Machine-learning estimates, not calculations

Crystal & Symmetry & System & Functional & Result \\
\hline
HfO2 & Pca21 & Mn hopping via vacancies, polar orthorhombic, on Hf's site, paired with a vacancy of Hf, charge -1 & estimated HSE06 & activation energy for migration 2.92 eV \\
3C-SiC & - & K(Si) diffusing via V(Si) carrying total charge -2 & estimated r2SCAN & migration barrier 3.99 eV \\
zinc-blende BAs & - & diffusing Mn interstitials in the 0 charge state & estimated r2SCAN & migration barrier 1.85 eV \\
SiO2 & - & interstitial Cu [0], α-quartz & surrogate HSE06 & migration barrier 0.13 eV \\
Y2O3 & Ia-3 & vacancy-mediated gallium diffusion, bixbyite, on O's site, paired with a vacancy of O, charge -1 & ML-estimated r2SCAN & migration barrier 2.43 eV \\
bulk 2H-WS2 & - & mobile interstitial Ge, q = -2 & ML-estimated HSE06 & migration barrier 1.13 eV \\
La2O3 & P-3m1 & Se in interstitial configuration in the 0 charge state, hexagonal & ML-HSE06 & migration energy 0.91 eV \\
HfZrO4 & - & +1 state of interstitially diffusing Au, ordered ferroelectric & ML-estimated HSE06 & migration energy 1.24 eV \\